Within ML-r2SCAN, the SnGe(001) surface (space group Pmma) is found to have a work function of 4.45 eV.
Within ML-r2SCAN, the (130) surface of ZrTi8CrN10 (space group I4) is found to have a work function of 2.74 eV.
Within ML-r2SCAN, the Pt2NiIn(110) surface (space group I4/mmm) is found to have a work function of 4.54 eV.
Within ML-r2SCAN, the (213) surface of TiFeGa2 (space group I4/mmm) is found to have a work function of 4.23 eV.
Within ML-r2SCAN, the Gd2In(11-20) surface (space group P63/mmc) is found to have a work function of 3.44 eV.
Within ML-PBEsol, the (221) surface of W3Al (space group Pm-3n) is found to have a work function of 4.42 eV.
Within ML-r2SCAN, the (10-11) surface of NaZr2TaN4 (space group R-3m) is found to have a work function of 2.75 eV.
the CsCu8(0001) surface (space group P-3m1) was studied in ML-r2SCAN+rVV10, where its work function equals 2.09 eV.
Within ML-r2SCAN, the HfTe3Ir2I3(110) surface (space group P42/mmc) is found to have a work function of 5.04 eV.
Within ML-r2SCAN, the (100) surface of LaPtAuZn2 (space group P21/m) is found to have a work function of 3.67 eV.
Within ML-r2SCAN, the (135) surface of Ca3S (space group Cmcm) is found to have a work function of 2.80 eV.
Within ML-r2SCAN, the Ba2LaAg(110) surface (space group P4mm) is found to have a work function of 2.46 eV.